Machine-learning estimates, not calculations

compound  space group  system  functional  remark  result
beta-Si$_{3}$N$_{4}$  P6$_{3}$/m  complex formed by calcium on the silicon site and zinc on the silicon site  ML-estimated DFT-HSE06  shallow levels aren't counted  E(−1/−2) - E$_{VBM}$ 1.72 eV
4H-SiC  P63mc  C on Si's site next to Ti on Si's site  ML-DFT-HSE06  -  pairing energy (Fermi level at the conduction band minimum, > 0 is attractive) 0.26 eV
C-type Y$_{2}$O$_{3}$  -  complex formed by cadmium on the yttrium site and silicon on the yttrium site  ML-DFT-HSE06  shallow levels aren't counted  E(+1/0) - E$_{VBM}$ 1.16 eV
wurtzite AlN  P63mc  interstitial C next to interstitial H  ML-estimated DFT-HSE06  shallow levels aren't counted  E(0/−1) - E$_{VBM}$ 3.31 eV
quartz-type GeO$_{2}$  -  complex formed by titanium on the germanium site and a chlorine interstitial  ML-estimated DFT-HSE06  -  pairing energy ($\mathrm{Ti_{Ge}}$[0] + $\mathrm{Cl_{i}}$[−1] ⇌ ($\mathrm{Ti_{Ge}}$-$\mathrm{Cl_{i}}$)[−1], > 0 is attractive) 0.7 eV
ZnTe  F-43m  carbon diffusing interstitially, zinc-blende, +2 charge state  ML-DFT-r2SCAN  -  migration barrier 0.75 eV
cubic In$_{2}$O$_{3}$  -  complex formed by antimony on the indium site and silicon on the indium site  ML-DFT-HSE06  -  pairing energy (neutral pair from neutral constituents, > 0 is attractive) -0.23 eV
wurtzite ZnO  P6$_{3}$mc  complex formed by silver on the zinc site and a vacancy on the oxygen sublattice  ML-DFT-HSE06  shallow levels aren't counted  E(+2/+1) - E$_{VBM}$ 0.17 eV
Al2O3  R-3c  Bi migration by the interstitial mechanism, corundum, charge +5  estimated DFT-r2SCAN  -  migration barrier 4.67 eV
InGaZnO$_{4}$  P2/m  complex formed by strontium on the zinc site and tungsten on the indium site, ordered alloy structure  ML-DFT-HSE06  shallow levels aren't counted  E(+2/+1) - E$_{VBM}$ 2.62 eV
cubic ZnSe  -  complex formed by arsenic on the zinc site and yttrium on the zinc site  ML-estimated DFT-HSE06  shallow levels aren't counted  E(+1/0) - E$_{VBM}$ 1.35 eV
YOF  R-3m  chromium diffusing interstitially, rhombohedral, +3 charge state  ML-DFT-HSE06  -  migration barrier 2.26 eV
Ge  Fd-3m  Hf migration by the vacancy mechanism, diamond-cubic, on Ge's site, paired with a vacancy of Ge, charge +1  ML-DFT-HSE06  -  migration barrier 1.81 eV
zinc-blende InP  F-43m  B on In's site next to interstitial N  ML-predicted DFT-HSE06  -  pairing energy (Fermi level at the valence band maximum, > 0 is attractive) 0.77 eV
cubic diamond (C)  -  complex formed by a substitutional boron atom and a nitrogen interstitial  estimated DFT-HSE06  shallow levels aren't counted  E$_{CBM}$ - E(−1/−2) 0.77 eV
HfO$_{2}$  Pca2$_{1}$  complex formed by silver on the hafnium site and magnesium on the hafnium site  surrogate DFT-HSE06  shallow levels aren't counted  E(−3/−4) - E$_{VBM}$ 2.23 eV
Si$_{2}$N$_{2}$O  Cmc2$_{1}$  platinum diffusing interstitially, orthorhombic, +2 charge state  ML-estimated DFT-HSE06  -  migration barrier 0.99 eV
monoclinic ZrO$_{2}$  -  complex formed by sodium on the zirconium site and tungsten on the zirconium site  estimated DFT-HSE06  -  pairing energy ($\mathrm{Na_{Zr}}$[−3] + $\mathrm{W_{Zr}}$[+2] ⇌ ($\mathrm{Na_{Zr}}$-$\mathrm{W_{Zr}}$)[−1], > 0 is attractive) 1.61 eV
zinc-blende Si$_{0.5}$Ge$_{0.5}$  -  complex formed by phosphorus on the silicon site and a copper interstitial, ordered alloy structure  ML-predicted DFT-HSE06  -  pairing energy (neutral pair from neutral constituents, > 0 is attractive) 0.76 eV
zinc-blende GaAs  F-43m  Se on As's site next to interstitial N  ML-DFT-HSE06  shallow levels aren't counted  E$_{CBM}$ - E(+1/0) 1.21 eV
cassiterite (SnO$_{2}$)  -  complex formed by calcium on the tin site and silicon on the oxygen site  ML-DFT-HSE06  -  pairing energy ($\mathrm{Ca_{Sn}}$[−2] + $\mathrm{Si_{O}}$[+4] ⇌ ($\mathrm{Ca_{Sn}}$-$\mathrm{Si_{O}}$)[+2], > 0 is attractive) 4.39 eV
monoclinic Ga$_{2}$O$_{3}$  -  complex formed by molybdenum on the gallium site and a gallium self-interstitial  ML-predicted DFT-HSE06  -  pairing energy (neutral pair from neutral constituents, > 0 is attractive) 0.76 eV
rhombohedral LaAlO3  R-3c  Be on La's site next to a vacancy of Al  ML-predicted DFT-HSE06  -  pairing energy ($\mathrm{Be_{La}}$[−1] + $\mathrm{V_{Al}}$[0] ⇌ ($\mathrm{Be_{La}}$-$\mathrm{V_{Al}}$)[−1], > 0 is attractive) 0.81 eV
CuAu-I ordered In$_{0.5}$Ga$_{0.5}$As  -  complex formed by silicon on the indium site and titanium on the gallium site, ordered alloy structure  ML-estimated DFT-HSE06  -  pairing energy (Fermi level at the valence band maximum, > 0 is attractive) -0.29 eV